Estimates only: a machine-learned model predicted what each named method would give, and no value below is a calculation or measurement. Some random noise has been added.

Result for substitutional Te at the interface between Hf (hcp) and Si(001) (remark: an idealized interface), ML-estimated r2SCAN level, dopant segregation energy (positive if the dopant prefers the semiconductor interior to every interface site): about -2.26 eV.
The predicted interfacial dopant segregation energy for a single Nb interstitial at an interface site in the ZrW2 (relaxed from COD 1540828)/Si(111) stack (remark: an idealized interface), using ML-estimated r2SCAN, is -2.2 eV.
[ML-estimated r2SCAN] The segregation energy (energy change on moving the dopant from inside the semiconductor to its most stable interface site) for a single W interstitial at the buried interface of amorphous Ga0.9Al0.1O1.5-covered Si(001) (remark: an idealized interface; a learned potential made the glass) is -0.48 eV.
We report the ML-estimated r2SCAN interface segregation energy for one Zn atom in an interstitial position at the interface of Ge(111) with an overlayer of Zr2Si (relaxed from COD 2310931) (remark: an idealized interface) as -3.38 eV.
The predicted segregation energy (final minus initial energy as the dopant leaves the semiconductor interior for the best interface site) for substitutional S placed at the La-on-Ge(111) interface (remark: an idealized interface), using ML-estimated r2SCAN, is -7.14 eV.
